Note: every value here is a machine-learned estimate of the named method's result; none was calculated or measured. Some random noise has been added.

This section concerns TiN(001) on rhombohedral perovskite-type LaAlO3(11-20) with H at an areal density of 11.1 nm^-2 where the two meet (remark: not checked against measurements), whose relaxed work of separation (impurity left on the energetically preferred surface) in ML-estimated r2SCAN is 0.03 J/m².
Density functional theory with ML-estimated HSE06 puts the cluster binding energy (isolated neutral vacancy and dopants minus the neutral cluster) for the BeGa3V complex in germanium at 2.1 eV.
In the case of the interface between Ag(001) and CaF2(111) (fluorite structure) containing Cr impurities at 7.9e14 cm⁻² (remark: not checked against measurements), the relaxed work of separation (cost per unit area of detaching the film, with the impurity on the more favourable face) from ML-estimated r2SCAN is 0.7 J/m².
Based on ML-estimated HSE06, the binding energy (separated minus paired, all defects neutral) for P substituting for O as a nearest neighbour of a single C atom replacing In in In2O3 is estimated at 2.2 eV.
The short answer is that the ML-estimated HSE06 pair binding energy (energy of the isolated neutral defects minus that of the neutral pair) for Zr occupying one Si site and one H atom in place of a host Ge atom side by side in SiGe, ordered as zinc blende (the real alloy is random) is about 2.91 eV.
Using ML-estimated r2SCAN+rVV10, we find that the relaxed separation energy per unit area for the interface between Pb(111) and La2SiO5(100) (X1 oxyorthosilicate structure) containing C at 1.30 monolayer coverage (remark: this method failed a lab check: a work of adhesion's change between two substrates) is about 0.38 J/m².
For Ru(0001) on rutile-type RuO2(101) with 8.2e14 Cl atoms per square centimetre where the two meet (remark: this method has passed no lab check, and failed one on pairs that react), the ML-estimated r2SCAN+rVV10 impurity-modified work of separation is about 0.69 J/m².
The predicted relaxed film-substrate work of separation for an overlayer of Cu(111) on TiO2-ended cubic perovskite-type SrTiO3(001) with 10.5 H atoms per square nanometre at the buried interface (remark: this method failed a lab check: a work of adhesion's change between two substrates), using ML-estimated r2SCAN+rVV10, is 0.8 J/m².
Estimated trap binding energy (last interstitial only, all species neutral, positive if trapped) for germanium containing interstitial W attached to a cluster of two Al substituted next to a vacancy (ML-estimated HSE06): 2.95 eV.
Next is the nearest-neighbour pair of one S atom in an interstitial position and a single Sc atom replacing Sn in rutile SnO2, where ML-estimated HSE06 puts the complex binding energy (sum of the two neutral formation energies minus that of the neutral pair) at 1.1 eV.
The pair binding energy obtained with ML-estimated HSE06 for the first-neighbour pair formed by P on the O sublattice and Ni on the Ti sublattice in SrTiO3 (I4/mcm) (remark: all defects neutral) is 1.92 eV.
ML-estimated HSE06 | a pair of adjacent defects in SrTiO3 (I4/mcm) comprising a single Hf interstitial and an extra Mn atom between lattice sites | neutral complex binding energy | 0.8 eV
With the ML-estimated HSE06 functional, the pair binding energy (energy of the isolated neutral defects minus that of the neutral pair) for an interstitial vanadium atom and W on the Ga sublattice side by side in β-Ga2O3 works out to 0.4 eV.
[ML-estimated r2SCAN] The energy of segregation (dopant at the optimal interface site minus dopant in the semiconductor) for the Ta_i defect at the buried interface of VGe2-covered Si(001) (remark: an idealized interface) is about -1.94 eV.
The ML-estimated r2SCAN number for the interface segregation energy (referenced to the dopant inside the semiconductor, negative if the best interface site attracts it) of N on a host lattice site at the interface that SiGe(110) forms with Pb (remark: an idealized interface) is about -1.8 eV.
